Estimates, from a fitted model

# ML-estimated formation enthalpy [eV/atom]; ML-estimated highest optical phonon frequency [THz]; ML-estimated Debye θ [kelvin]
SrRh2O4, -1.67, 18.3, 419
Ag3AsSe4, -0.11, 8.05, 159
Al0.85Ge0.15, -0.02, 9.70, 380
Br4Cs2Pd, -1.44, 7.18, 110
Sr3GaSe4F, -2.18, 9.75, 242
NiCS3, -0.22, 35.5, 307
AgWCO3, -1.20, 43.9, 253
Ni3Te4, -0.25, 6.96, 236
YMn2Ga10, -0.28, 8.80, 333
Y2N2C2 (C2/m, monoclinic), -1.15, 65.6, 377
TbHS2, -1.56, 48.7, 274
Ta3Si, -0.35, 9.37, 283
K7Ca3NdF16, -3.61, 13.5, 340
TlAg9Se5, -0.15, 6.14, 145
Li3FeF6, -2.95, 19.4, 500
MnCrO2, -2.01, 15.5, 481